Task: estimate the ML-r2SCAN meta-GGA result for a largely disordered Tl3Mg/a-Al2O3 gate stack (remark: a learned potential made the glass).
Answer: work of separation W_sep without relaxation 0.91 J m⁻²

Task: estimate the ML-r2SCAN meta-GGA result for crystalline Si on amorphous HfSiO4 (remark: a learned potential made the glass).
Answer: work of separation W_sep without relaxation 1.47 J m⁻²

Q: What does ML-r2SCAN meta-GGA give for a Ti3Sr/a-Al2O3 gate stack (remark: a learned potential made the glass)?
A: The work of separation W_sep without relaxation is 2.57 J m⁻².

Q: What does ML-r2SCAN meta-GGA give for a crystalline Bi3MoC4/a-ZrO2 gate stack (remark: a learned potential made the glass)?
A: The work of separation W_sep without relaxation is 0.87 J m⁻².